Estimated by a model fitted to DFT

formula, space group, case, method, remark, result
wurtzite ZnO, -, As at a Zn site paired with the O vacancy, ML-predicted HSE06, shallow levels aren't counted, location of ε(+5/+3) above the valence band edge 0.06 eV
cubic BAs, F-43m, nearest-neighbour pair of the Sr-on-B substitution and one La atom in place of a host B atom, estimated HSE06, shallow levels aren't counted, 0/-1 charge-state transition energy above the VBM 0.99 eV
C-type yttrium oxide, -, Be interstitial defect adjacent to a vanadium interstitial defect, surrogate DFT-HSE06, -, binding energy (positive if they attract) (Be_i(0) + vanadium_i(0) → Be_i–vanadium_i(0)) 0.59 eV
C, Fd-3m, Ti_C-C_i complex, ML-predicted HSE06, -, binding energy of the neutral pair 2.56 eV
InGaZnO4, P2/m, "Hf-on-Zn substitution directly beside Fe on the In sublattice, an ordered alloy", ML-estimated HSE06, -, binding energy (positive if they attract) (Fe_In(-1) + Hf_Zn(+2) → Fe_In–Hf_Zn(+1)) 0.83 eV
HfZrO4, Pc, "Ag on Hf's site next to a vacancy of O, an ordered alloy", surrogate HSE06, shallow levels aren't counted, E(0/-1) − E_VBM 1.36 eV
wurtzite AlN, -, nearest-neighbor pair of tantalum substituting for aluminum and calcium on the aluminum site, ML-predicted HSE06, shallow levels aren't counted, (+1/0) level measured from the valence band maximum 4.08 eV
wurtzite GaN, -, Al in place of one Ga atom paired with a Cr interstitial, surrogate HSE06, -, binding energy (positive if they attract) (Al_Ga(0) + Cr_i(+2) → Al_Ga–Cr_i(+2)) 0.06 eV
polar orthorhombic HfO2, -, Be_i defect adjacent to one H atom in an interstitial position, surrogate HSE06, -, binding energy evaluated at the host's own trapped hole's level -0.23 eV
β-Ga2O3, -, Be substituting for Ga next to an interstitial K atom, ML-estimated HSE06, -, binding energy for E_F pinned at the host's own trapped hole's level 0.23 eV
orthorhombic Si2N2O, -, He_int with charge -2, surrogate r2SCAN, -, activation energy for migration 0.97 eV
rutile GeO2, -, -1 state of H(i), ML-predicted r2SCAN, -, migration energy 0.85 eV
ceria (CeO2), -, Si_O-V_Ce complex, estimated HSE06, shallow levels aren't counted, ε(-2/-4) referenced to the valence band edge 3.18 eV
α-Al2O3, R-3c, substitutional carbon on the oxygen sublattice paired with indium replacing an aluminum atom, ML-estimated HSE06, -, binding energy (positive if they attract) (Fermi level at the conduction band's bottom) 0.07 eV
A-type La2O3, -, complex of the N_O substitutional defect and Si on the La sublattice at nearest-neighbour separation, estimated HSE06, shallow levels aren't counted, transition level for +5/+4 relative to the VBM 1.72 eV
bixbyite In2O3, -, one Sn atom in place of a host In atom and Sc occupying one In site side by side, ML-estimated HSE06, -, binding energy (positive if they attract) (Fermi level at mid-gap) 0.03 eV